Rough figures, taken from calculations and perturbed at random

Task: estimate the approximate hybrid DFT (HSE06) result for the (Nb(Hf) + V(O)) complex in monoclinic hafnium dioxide [#14].
Answer: binding energy (> 0 is attractive) for Fermi level at the host's own trapped hole's level -0.23 eV

Task: estimate the approximate hybrid DFT (HSE06) result for F on O's site next to Ta on Hf's site in HfZrO4 [Pc] (an ordered alloy).
Answer: (+2/+1) CTL above the VBM 3.86 eV

Task: estimate the approximate hybrid DFT (HSE06) result for Zn on Al's site next to a vacancy of O in α-Al2O3 [R-3c].
Answer: binding energy (> 0 is attractive) for neutral pair from neutral constituents 4.39 eV

Task: estimate the approximate DFT (r2SCAN) result for Si hopping between interstitial positions in hexagonal boron nitride (net charge 0, unpaired electrons: 2).
Answer: 2D migration barrier in the (0 0 1) plane 0.53 eV